Surrogate-model predictions for known or invented materials (not first-principles results).

MgTiS2 in P63/mmc, (10-12) surface | ML-DFT (r2SCAN) | surface energy γ: 1.00 J m⁻²
RuAl (110)–ML WSe₂ interface | ML-r²SCAN+rVV10 | work per unit area to rigidly separate the interface: 1.15 J m⁻²
RhS4 in P21/c | ML-r²SCAN+rVV10 | compression modulus: 39.0 GPa
molybdenum containing dissolved scandium at 400 kelvin | ML-DFT (r2SCAN) | GB segregation free energy: -0.61 eV
GaRh₅Zr₂ in P4/mmm, No. 123 | ML-DFT (r2SCAN) | ħω_p: 3.83 eV
La in P6/mmm, dilute Nb solute | ML-DFT (r2SCAN) | solution energy relative to the elemental solute: 1.16 eV
CaCs₄H₄S in P-1, No. 2 | ML-r²SCAN and r²SCAN+rVV10 | static dielectric constant κ: 7.6
CdMg₂S₄Zn in I-42m, No. 121, neutral V(Zn), Zn-rich | ML-DFT (r2SCAN) | E_form: 4.98 eV